Estimates, from a fitted model

For each compound: ML-estimated bulk modulus [GPa]; ML-estimated volume per atom [Å³]; ML-estimated ΔH_f [eV/atom]
Li(RuBi3)4 is 77, 25.4, -0.04
Ta5As6 is 146, 17.98, -0.58
CuSiS2 is 80, 18.42, -0.63
WSiO4 is 170, 10.67, -2.5
Zr2TeC is 143, 17.94, -1.1
Cr2GeO4 is 133, 11.15, -2.1
Sr2Os2O7 is 150, 12.95, -2.0
BaCe0.93Ga0.07O2.925 is 108, 16.74, -3.5
Er5Pd2Se12 is 70, 22.5, -1.4
R-3 As0.98Bi0.02I3 is 9.3, 40.2, -0.15
R-3c Na5IO6 is 58, 12.32, -1.5
Rb2Na3Fe5Ni3S13 is 28.9, 22.0, -0.8
RbCo3 is 50.0, 19.42, 0.18
GdCoO3 is 177, 10.54, -2.6
P4/nmm CsAgSe is 23.1, 31.4, -0.8
La0.99Sm0.01 is 27.4, 37.5, -0.02
HoP2 is 89, 19.49, -1.2
P2_1 Zn(BrO3)2 is 19.5, 14.94, -0.36
PdN2 is 127, 10.27, 0.36
NIO2 is 12.7, 19.58, -0.03
Ni4Sb9.44Sn2.56 is 81, 22.8, -0.21
Ca(FeP3)4 is 148, 13.93, -0.53
Sb4Mo3Br2O14 is 33.2, 16.71, -1.7
Pn-3m EuCr3Ca2O8 is 167, 11.16, -2.9
R3c As1.9P0.1O5 is 87, 12.30, -1.4
Fm-3m K2TiBr6 is 14.8, 31.1, -1.7
Ta5Ni is 204, 16.87, -0.11
I4mm EuCoGa3 is 69, 18.42, -0.50
TeBr1.9Cl0.1 is 12.9, 33.9, -0.34
PrGe3B is 92, 18.15, -0.48
Ce2NiGe4O12 is 109, 13.18, -2.4
Tb2Si4CN6 is 161, 11.71, -1.4